Predictions of a model fitted to DFT for materials that may not exist

1. Cs2SnI5Br [I4mm]: ML-r²SCAN+rVV10 electron mass (in the ab plane) 0.25 m_e
2. Fe2P (diiron phosphide) [P-62m]: ML-DFT (r2SCAN) permittivity at 633 nm (ε1) 3
3. Zr2RhIr2CuAl2 [P-4m2]: ML-DFT (r2SCAN) resistivity times mean free path 15 ×10⁻¹⁶ Ω m²
4. La8SbTe2Au3 [C2/m]: ML-r²SCAN+rVV10 reflectance (633 nm) 45 %
5. Sc3Al3NiSn [R-3]: ML-DFT (r2SCAN) elastic constant (C11) 159 GPa
6. CuTeAsCl [P2_1/c]: ML-r²SCAN+rVV10 vibrational free energy (600 K) -190 meV/atom
7. CsLaGeO3 [P2_1/m]: ML-r²SCAN+rVV10 shifted to the HSE06 gap birefringence at 589 nm 0.3
8. C3H2AgN3O2 [P2_1/c]: ML-DFT (r2SCAN) r2SCAN gap without the coupling 1.7 eV
9. Tl2S5 [C2/c]: ML-r²SCAN+rVV10 shifted to the HSE06 gap direct absorption at 589 nm 3 per μm
10. Ca3Ru2P9 [Pm]: ML-DFT (r2SCAN) net moment 0.00 μB/atom
11. La3Hf2O4N3 [Imm2]: ML-DFT (r2SCAN) largest thickness coupling k2 4.7 %
12. ScNi4Ge2 [P4_2/mnm]: ML-DFT (r2SCAN) elastic constant (C12) 133 GPa